Surrogate-model predictions.

With ML-DFT (r2SCAN), we obtain for AgTaIrO6 (P-31c) a specific heat at constant volume at 298 K of 0.302 J/(g K).
With ML-DFT (r2SCAN), we obtain for triclinic Li<sub>4</sub>Ge<sub>5</sub>O<sub>12</sub> (P-1) a specific heat at constant volume at 298 K of 0.637 J/(g K).
Calculations on tetragonal Na<sub>4</sub>SnHg<sub>2</sub>GeO<sub>8</sub> (I-4) with ML-DFT (r2SCAN) yield a specific heat at constant volume at 298 K of 0.400 J/(g K).
With ML-r2SCAN+U, we obtain for orthorhombic MgPO<sub>4</sub> (Pnma) a specific heat at constant volume at 298 K of 0.834 J/(g K).
With ML-DFT (r2SCAN), we obtain for monoclinic YBeGaCu<sub>5</sub>O<sub>8</sub> (C2/c) a specific heat at constant volume at 298 K of 0.501 J/(g K).
Calculations on tetragonal InAl<sub>4</sub>Sb<sub>5</sub> (I-4) with ML-DFT (r2SCAN) yield a specific heat at constant volume at 298 K of 0.277 J/(g K).
Calculations on orthorhombic MgZn<sub>3</sub>CdHg<sub>3</sub>Br<sub>16</sub> (P2<sub>1</sub>2<sub>1</sub>2<sub>1</sub>) with ML-r2SCAN+rVV10 yield a specific heat at constant volume at 298 K of 0.261 J/(g K).
Calculations on tetragonal CsMg<sub>4</sub>SbAs<sub>2</sub> (P4/mmm) with ML-r2SCAN+rVV10 yield a specific heat at constant volume at 298 K of 0.370 J/(g K).
With ML-r2SCAN+rVV10, we obtain for monoclinic GeAsP (P2<sub>1</sub>) a specific heat at constant volume at 298 K of 0.375 J/(g K).
Calculations on hexagonal SrGaGe (P6<sub>3</sub>/mmc) with ML-DFT (r2SCAN) yield a specific heat at constant volume at 298 K of 0.313 J/(g K).
With ML-r2SCAN+rVV10, we obtain for rhombohedral KErSe<sub>2</sub> (R-3m) a specific heat at constant volume at 298 K of 0.264 J/(g K).
Calculations on hexagonal Ir<sub>3</sub>Se (P6<sub>3</sub>22) with ML-DFT (r2SCAN) yield a specific heat at constant volume at 298 K of 0.145 J/(g K).
Calculations on trigonal GeSi<sub>2</sub>As (P-3m1) with ML-DFT (r2SCAN) yield a specific heat at constant volume at 298 K of 0.422 J/(g K).
With ML-DFT (r2SCAN), we obtain for monoclinic Zn<sub>15</sub>Sb<sub>4</sub>As<sub>6</sub>O<sub>40</sub> (C2/c) a specific heat at constant volume at 298 K of 0.472 J/(g K).
With ML-DFT (r2SCAN), we obtain for monoclinic Ba<sub>2</sub>Mn<sub>2</sub>As<sub>2</sub>O (C2/m) a specific heat at constant volume at 298 K of 0.301 J/(g K).
With ML-DFT (r2SCAN), we obtain for cubic ZnGe (P2<sub>1</sub>3) a specific heat at constant volume at 298 K of 0.348 J/(g K).
With ML-DFT (r2SCAN), we obtain for monoclinic CdBeS<sub>2</sub> (Cm) a specific heat at constant volume at 298 K of 0.452 J/(g K).
With ML-DFT (r2SCAN), we obtain for tetragonal GaPdGe<sub>3</sub> (I4mm) a specific heat at constant volume at 298 K of 0.305 J/(g K).
Calculations on Zn3MgS4 (I-42m) with ML-DFT (r2SCAN) yield a specific heat at constant volume at 298 K of 0.513 J/(g K).
With ML-r2SCAN+rVV10, we obtain for tetragonal NdS<sub>2</sub> (P4/nmm) a specific heat at constant volume at 298 K of 0.340 J/(g K).
With ML-DFT (r2SCAN), we obtain for Zn2GaAsO6 (C2/c) a specific heat at constant volume at 298 K of 0.490 J/(g K).
Calculations on Sc4NbS8 (Imm2) with ML-DFT (r2SCAN) yield a specific heat at constant volume at 298 K of 0.548 J/(g K).
With ML-r2SCAN+rVV10, we obtain for SrZnOTe (P63mc) a specific heat at constant volume at 298 K of 0.306 J/(g K).
With ML-r2SCAN+U, we obtain for monoclinic Cr(GeF<sub>4</sub>)<sub>2</sub> (C2/c) a specific heat at constant volume at 298 K of 0.648 J/(g K).